Surrogate-model predictions for real and hypothetical materials (not first-principles results)

Calculations on Cu hopping between interstitial positions in kesterite Cu2ZnGeTe4 (ion charge: 1, path: the easiest) with ML-HSE06 on a learned potential's paths yield a migration energy of 0.22 eV.